# Values estimated by a neural network for materials that may not exist

1. TiSi(001) [Pnma] on top of ZnSb(001) [Pbca]: ML-r2SCAN+rVV10 with HSE06 band edges (remark: this method failed a lab check) n-type Schottky barrier height 0.47 eV